Compound; Symmetry; Functional; Result
orthorhombic Ba2Ta2Bi4O13; Pnma; ML-r2SCAN meta-GGA; cv at 298 K 0.257 J g⁻¹ K⁻¹
trigonal SrLaTi2Sb2; P-3m1; ML-r²SCAN+rVV10; elastic constant C13 31 GPa
orthorhombic Ce6Cr4In24Ni2Pd19; Immm; ML-r2SCAN meta-GGA; interband imaginary permittivity ε″ at 2 eV 16.7
monoclinic C14H17ClO3S; P21; ML-r²SCAN+rVV10 shifted to the HSE06 gap; νd 31.8